Rough figures, taken from calculations and perturbed at random

Crystal & System & Method & Remark & Transition level above valence band (-1/-2) [eV] \\
\hline
monoclinic HfO2 & Lu on Hf's site next to Si on Hf's site & approximate HSE06 & some electrons of Lu_Hf–Si_Hf(-2) may be the host's own & 4.82 \\